Machine-learning estimates for known or invented materials (not first-principles results):

[ML-r2SCAN meta-GGA] Pt₂SnZn₄ in Cmmm, #65: plasma frequency = 5.87 eV
[ML-r2SCAN meta-GGA] Ga₃Ag₄ in I4/mmm, #139: plasma frequency = 7.44 eV
[ML-r2SCAN meta-GGA] CoNiPt6 in P4/mmm: plasma frequency = 5.95 eV
[ML-r²SCAN, from the Fermi surface] TaPt₂ in Cmcm, #63: average plasma frequency = 4.33 eV
[ML-r2SCAN meta-GGA] Sr₂Au₃Mg in P6₃mc, #186: plasma frequency = 4.05 eV
[ML-r2SCAN meta-GGA] LaAg₃Bi₇Pd₂₁Pt₄ in C2/m, #12: plasma frequency = 2.89 eV
[ML-r2SCAN meta-GGA] Ti₄Ir₇Ge₆ in Im3̄m, #229: plasma frequency = 1.78 eV
[ML-r2SCAN meta-GGA] Sm₃FePd₂ in Pnma, #62: plasma frequency = 1.70 eV
[ML-r²SCAN+rVV10] Ba₆Sb₂NS in P2₁/c, #14: plasma frequency = 1.13 eV
[ML-r2SCAN meta-GGA] Mg₂MoPd₉ in P4/mmm, #123: plasma frequency = 3.22 eV
[ML-r2SCAN meta-GGA] Ba₂Mg₁₅Ga₂ in R3̄m, #166: plasma frequency = 3.03 eV
[ML-r2SCAN meta-GGA] Co₂NiSn in Fm3̄m, #225: plasma frequency = 5.94 eV
[ML-r2SCAN meta-GGA] U₄RuPt in P1, #1: plasma frequency = 1.63 eV
[ML-r2SCAN meta-GGA] CoAs2 in Fm-3m: plasma frequency = 5.07 eV
[ML-r²SCAN+rVV10] Ta₄Pd₃Se₁₆ in C2/m, #12: plasma frequency = 1.24 eV
[ML-r2SCAN meta-GGA] HfCr₂B₄ in Pnn2, #34: plasma frequency = 1.62 eV
[ML-r2SCAN meta-GGA] La₄YAl₃Ga₄Cu in Cmcm, #63: plasma frequency = 2.06 eV
[ML-r2SCAN meta-GGA] LaRhPdP2 in I-4m2: plasma frequency = 3.95 eV
[ML-r2SCAN meta-GGA] Ca₅Ga₂ in C2/c, #15: plasma frequency = 1.32 eV
[ML-r2SCAN meta-GGA] Y₄Cr₃InS₈ in P1, #1: plasma frequency = 1.09 eV
[ML-r2SCAN meta-GGA] LiMgPt in F4̄3m, #216: plasma frequency = 6.55 eV
[ML-r2SCAN meta-GGA] Nb₂₄Si₃Sb₈C₂₁ in P2₁/m, #11: plasma frequency = 2.78 eV
[ML-r2SCAN meta-GGA] W₅N₈ in P6₃/mmc, #194: plasma frequency = 1.56 eV
[ML-r2SCAN meta-GGA] Sc₃SiO in P4/mmm, #123: plasma frequency = 3.12 eV
[ML-r²SCAN+rVV10] Zr₃Ni₆SnTe₁₄ in C2/m, #12: plasma frequency = 1.98 eV
[ML-r²SCAN, from the Fermi surface] AuGe₂ in Fm3̄m, #225: average plasma frequency = 7.92 eV
[ML-r2SCAN meta-GGA] In₇Ga₄ in P6̄m2, #187: plasma frequency = 6.61 eV
[ML-r2SCAN meta-GGA] Sc₄Pt₃Si in R3̄m, #166: plasma frequency = 4.42 eV
[ML-r2SCAN meta-GGA] Y₃Zr₃Ir₂Pd₂Rh₂ in Cmm2, #35: plasma frequency = 3.20 eV
[ML-r²SCAN+rVV10] ZnSnO in Cm: plasma frequency = 4.77 eV
[ML-r2SCAN meta-GGA] Hf₂NiSi₃ in Fmmm, #69: plasma frequency = 2.44 eV
[ML-r2SCAN meta-GGA] CaSr₄Sn₁₅ in P4/mmm, #123: plasma frequency = 4.61 eV